Source of all values: a machine-learned model estimating the named method's output, not calculations or measurements. Some random noise has been added.

The short answer is that the ML-predicted r2SCAN+rVV10 impurity-modified work of separation for the Os(0001)/Ni2Si(210) (Co2Si structure) stack with 1.2e15 S atoms per square centimetre between the layers (remark: this method has passed no lab check, and failed one on pairs that react) is 1.95 J/m².
ML-predicted r2SCAN | V(110) on TeO2(101) (paratellurite structure) with H at an areal density of 3.5 nm^-2 between them (remark: not checked against measurements) | interfacial work of separation | 4.39 J/m²
Entry for the In(101)/CeO2(111) (fluorite structure) interface with 0.56 ML of P (remark: not checked against measurements): ML-predicted r2SCAN work of separation = 0.6 J/m2.
The ML-predicted r2SCAN+rVV10 result for the relaxed separation energy per unit area of Ta(110) deposited over 4.3e14 Cl atoms per square centimetre on molybdenum disilicide-type WSi2(101) (remark: this method has passed no lab check, and failed one on pairs that react) is 1.22 J/m2.
The interfacial work of separation that ML-predicted r2SCAN+rVV10 assigns to Al3Sc(111) on fluorite-type CaF2(111) with 3.4 atoms of C per square nanometre where the two meet (remark: this method failed a lab check: a work of adhesion's change between two substrates) is 0.5 J/m².
